Predictions of a model fitted to DFT for real and hypothetical materials (not calculations)

## triclinic Cu₇Sc₂O₁₀(2-11) slab (space group P-1)
ML-r2SCAN+U+rVV10 results
ionization energy: 5.52 eV

## NaLa2AgO4 (space group P4/mmm), (112) surface
ML-DFT (r2SCAN) results
ionization energy: 4.31 eV

## trigonal molybdenum sulfide selenide(01-12) slab (space group P-3m1)
ML-r2SCAN+D4 results
ionization energy: 5.24 eV

## orthorhombic YGaN₂(100) slab (space group Pna2₁)
ML-DFT (r2SCAN) results
ionization energy: 3.58 eV